Machine-learning estimates, not calculations

{"formula": "tetragonal CuAl2(101) on top of hexagonal MoN(10-11)", "xc": "estimated r2SCAN+rVV10", "W_sep [J m⁻²]": 2.98}
{"formula": "hexagonal Ti(10-11) on top of C15 YRh2(110)", "xc": "estimated r2SCAN+rVV10", "W_sep [J m⁻²]": 4.79}
{"formula": "Pnma Ca2Ge(001) on R-3c ScBO3(10-14)", "xc": "estimated r2SCAN+rVV10", "W_sep [J m⁻²]": 1.03}
{"formula": "hexagonal PdTe(0001) on top of orthorhombic YSi(001)", "xc": "estimated r2SCAN+rVV10", "W_sep [J m⁻²]": 2.85}